Machine-learning estimates, not calculations

Crystal & Functional & Remark & Work of separation [J/m²] \\
\hline
P6/mmm AlB2(0001) on I4/mmm Sm2O2Te(103) & ML-r2SCAN+rVV10 & this method failed a lab check: work of separation & 1.17 \\
Al(111) (Fm$\bar{3}$m) on top of RbYS$_2$(10$\bar{1}$4) (R$\bar{3}$m) & ML-r2SCAN+rVV10 & this method failed a lab check: work of separation & 0.49 \\
ScNiBi(110) (F$\bar{4}$3m) on top of Ba$_2$PbO$_4$(001) (I4/mmm) & ML-r2SCAN+rVV10 & - & 1.96 \\
Cmcm CaAg(001) on F-43m BN(100) & ML-r2SCAN+rVV10 & this method failed a lab check: work of separation & 2.2 \\
IrSi(011) (Pnma) on top of Mo(110) (Im$\bar{3}$m) & ML-r2SCAN+rVV10 & - & 4.3 \\
I-4 Zr3Te(100) on P42/mnm GeO2(100) & ML-r2SCAN+rVV10 & this method failed a lab check: work of separation & 2.04 \\
Pd$_4$S(100) (P$\bar{4}$2$_1$c) on top of Na$_3$P(0001) (P6$_3$/mmc) & ML-r2SCAN+rVV10 & this method failed a lab check: work of separation & 1.73 \\
P63/mmc Nb2AlC(10-10) on R-3m RbSmO2(0001) & ML-r2SCAN+rVV10 & this method failed a lab check: work of separation & 0.48 \\
ScPt$_3$(111) (Pm$\bar{3}$m) on top of MoTe$_2$(001) (P2$_1$/m) & ML-r2SCAN+rVV10 & - & 1.38 \\
Im-3m K(100) on Pnma Ni2Si(001) & ML-r2SCAN+rVV10 & - & 1.12 \\
I-43m Pd16S7(110) on Pm-3m VTc(110) & ML-r2SCAN+rVV10 & - & 3.8 \\
LaMg(100) (Pm$\bar{3}$m) on top of FePt(100) (P4/mmm) & ML-r2SCAN+rVV10 & - & 3.53 \\